Estimated by a model fitted to DFT

Interstitial vanadium diffusion in cubic SZn (space group No. 216) (zinc-blende, +2 charge state) was studied in ML-predicted DFT-r2SCAN, where its migration barrier equals 1.27 eV.
Within ML-predicted DFT-r2SCAN, interstitial Sb (Sb_i) diffusion in cubic Ge (space group No. 227) (diamond-cubic, +1 charge state) is found to have a migration barrier of 0.9 eV.
Within estimated DFT-r2SCAN, interstitial Zr (Zr_i) diffusion in orthorhombic N2OSi2 (space group No. 36) (orthorhombic, neutral) is found to have a migration barrier of 0.94 eV.
Within estimated DFT-r2SCAN, interstitial Te (Te_i) diffusion in cubic O3Y2 (space group No. 206) (bixbyite, neutral) is found to have a migration barrier of 1.04 eV.